Output of a DFT surrogate for known or invented materials.

formula & functional & remark & Ec − EF at the interface [eV] \\
\hline
Cu3Au(111)–monolayer MoSSe (S side down) interface & ML-r²SCAN+rVV10 with HSE06 band edges & this method failed a lab check & 0.39 \\
monolayer MoTe2 on TaS2 & ML-r²SCAN+rVV10 with HSE06 band edges & this method failed a lab check & 1.43 \\
NiSi2(111)–monolayer α-In2Se3 (octahedral In down) interface & ML-r²SCAN+rVV10 with HSE06 band edges & this method failed a lab check & -0.44 \\
NbS2–monolayer WSe2 interface & ML-r²SCAN+rVV10 with HSE06 band edges & this method failed a lab check & 1.92 \\
graphite–monolayer InSe interface & ML-r²SCAN+rVV10 with HSE06 band edges & this method failed a lab check & 0.45 \\
Ni(110)–monolayer WSSe (S side down) interface & ML-r²SCAN+rVV10 with HSE06 band edges & this method failed a lab check & 0.67 \\
VN(100)–monolayer MoTe2 interface & ML-r²SCAN+rVV10 with HSE06 band edges & this method failed a lab check & 0.30 \\
monolayer GaS on Pt(100) & ML-r²SCAN+rVV10 with HSE06 band edges & this method failed a lab check & 1.11 \\
Cd(0001)–monolayer BiOI interface & ML-r²SCAN+rVV10 with HSE06 band edges & this method failed a lab check & -0.49 \\
CoSi2(111)–monolayer PdSe2 interface & ML-r²SCAN+rVV10 with HSE06 band edges & this method failed a lab check & 1.02 \\
IrTe2–monolayer ZrNCl interface & ML-r²SCAN+rVV10 with HSE06 band edges & this method failed a lab check & 0.45 \\
Cu(111)–monolayer ZrS3 interface & ML-r²SCAN+rVV10 with HSE06 band edges & this method failed a lab check & 0.15 \\